All values below are estimates from a machine-learned model of what the named method would give, not calculations or measurements. Some random noise has been added.

We report the estimated HSE06 overall cluster binding energy (all species neutral, positive when more stable than the fully separated parts) for a cluster of three Ge and one Sn substituted next to a vacancy in Si as about 2.9 eV.
As for TiN (001) on MnP-structured PtSi (111) with S at an areal density of 3.8 nm^-2 where the two meet (remark: this method has passed no lab check, and failed one on pairs that react), the work of separation (relaxed, with the impurity staying on whichever surface gives the lower energy) with estimated r2SCAN+rVV10 comes out at about 1.05 J m-2.
Based on estimated HSE06, the E_b (positive = bound) for neutral pair from neutral constituents for the Cl-Cu pair (ClGe–CuGe) in Ge (germanium) is estimated at 1.7 eV.
[estimated HSE06] The binding energy of the complex (neutral defects, energy cost of separating the pair) for Cu on Si's site next to interstitial O in ZrSiO4 (I41/amd) is about 1.6 eV.
For Bi on Ge's site next to interstitial Ti in rutile GeO2 (P42/mnm), the binding energy of the complex (positive means attraction) for neutral defects expected from estimated HSE06 is 0.6 eV.
Going by estimated HSE06, the binding energy of the complex (neutral defects, positive if bound) for a defect pair of N at a substitutional site and an Ag interstitial in silicon (Si) should be 1.4 eV.
The table lists the estimated HSE06 binding energy of the complex (neutral pair from neutral constituents, isolated defects minus complex) for fluorine on a lattice site complexed with titanium on a lattice site in α-Ge as 2.5 eV.
The estimated r2SCAN+rVV10 work of separation for the Cu (001)/Fe2P-structured Pd₂Si (112̄1) interface after the addition of a sheet density of 1.3e15 H atoms per cm² (remark: this method has passed no lab check, and failed one on pairs that react) is 1.83 J m-2.
The bulk-to-interface transfer energy (dopant energy at the best interface site minus that in the semiconductor) that estimated r²SCAN assigns to interstitial Al at the plane of contact between V₃B₂ and Si (001) (remark: an idealized interface) is about -2.1 eV.
With exchange and correlation described by estimated HSE06, the E_bind (neutral defects, isolated defects minus complex) for the Ge–Cu complex (Ge_Ti–Cu_Ti) in rutile (TiO2) is 0.33 eV.
The estimated r2SCAN+rVV10 number for the relaxed separation work of Ta (110) in contact with Ti-terminated 211 MAX-structured Ti₂AlN (0001) across an interface containing 6.5 atoms/nm² of S (remark: this method has passed no lab check, and failed one on pairs that react) is about 2.6 J m-2.
For the binding energy of the complex for neutral pair from neutral constituents (energy cost of separating the pair) of a pair made of a H-for-O substitution and the Ag interstitial in alpha-quartz silica, estimated HSE06 yields 3.0 eV.
Our estimated HSE06 estimate of the binding energy of the complex (positive if bound) for neutral defects for Cr at the Sn position adjacent to Re at the Sn position in tetragonal tin monoxide is 1.4 eV.
The estimated HSE06 data give the Eb for neutral defects (positive = bound) for the F–Ge complex (FSb–GeGa) in zinc blende gallium(III) antimonide as 1.1 eV.
